Estimates, from a fitted model

Columns: ML-estimated lattice constant a [Å]; ML-estimated volume per atom [Å³]; ML-estimated hardness [GPa]
TbCu3H6O6F3 [P-3m1] is 7.32 9.7 3.93
SbSe [P-3m1] is 4.123 28 1.11
trigonal dihafnium selenide [P-31m] is 4.017 20 4.46
tetragonal PbMg0.18Na0.02Nb0.4Ti0.4O3 [P4mm] is 3.983 13.2 4.66
cubic LiGaS4N4 [Fd-3m] is 9.57 19.3 1.73
Nb2P0.07As0.93C [P63/mmc] is 3.295 14.0 6.0
Ga0.93PdSn0.07 [P213] is 6.59 15.2 6.0
cubic Ca0.9Ni0.1O [Fm-3m] is 6.80 13.6 6.4
hexagonal ZnZr5Ge3 [P6_3/mcm] is 8.03 18.9 8.1
Zr0.9Hf0.1P1.4Se0.5 [P4/nmm] is 3.851 18.1 6.4
cubic Zn0.62Y0.24Cl2.38 [Fm-3m] is 10.43 27 1.12
hexagonal Cu9Cd3La2P7 [P-6] is 9.51 16.5 4.05
SrSiNi [P213] is 6.173 21 4.11
tetragonal Ru2Co2PrC [I4/mmm] is 4.985 14.0 6.5
hexagonal Zr0.57W0.43B2 [P6/mmm] is 3.163 9.2 23.5
rhombohedral Ga3CeB4O12 [R32] is 8.63 9.8 10.9